Machine-learning estimates, not calculations

Compound  Method  Remark  Work of separation per unit area [J m⁻²]
P63/mmc Tm(0001) on F-43m InSb(111)A  ML-estimated r2SCAN+rVV10  this method failed a lab check: work of separation  2.25